an ML model of a dielectric-dependent hybrid with spin–orbit coupling predicts that the KTaO3–Sr0.5Ba0.5ZrO3 heterointerface grown on KTa0.75Sb0.25O3(001) (remark: this method failed a lab check) has an electron barrier from the first layer into the second of 1.59 eV.

an ML model of a dielectric-dependent hybrid with spin–orbit coupling predicts that the SrTi0.75Zr0.25O3–BaSnO3 heterointerface grown on BiScO3(001) (remark: this method failed a lab check) has an electron barrier from the first layer into the second of -0.80 eV.

an ML model of a dielectric-dependent hybrid with spin–orbit coupling gives the PbTi0.25Hf0.75O3–LaAlO3 heterointerface grown on Ba0.5Pb0.5Zr0.5Ti0.5O3(001) (remark: this method failed a lab check) an electron barrier from the first layer into the second of 1.16 eV.

an ML model of a dielectric-dependent hybrid with spin–orbit coupling gives the SrHfO3–LaScO3 heterointerface grown on BaZr0.75Ti0.25O3(001) (remark: this method failed a lab check) an electron barrier from the first layer into the second of 0.19 eV.